RT ML-estimated thermal expansion coefficient of Ce0.08Mn1.58Fe0.02Sn: 19.2 10⁻⁶ K⁻¹
RT ML-estimated cell parameter a of tetragonal ZrGeO (P4/nmm, #129): 3.29 Å
RT ML-estimated lattice constant c of rhombohedral In2Co3O2 [R-3m, #166]: 10.95 ångströms
RT ML-estimated room-temperature resistivity of orthorhombic Tm5(SiP)2 (Cmce, #64): 410 μΩ cm
RT ML-estimated band gap of CdSe0.12S0.88: 2.26 eV
RT ML-estimated rigidity of ScTa2PS5: 33.4 GPa
RT ML-estimated C11 of F2: 7.8 GPa
RT ML-estimated band gap of SrH2I1.99Br0.01O: 4.90 eV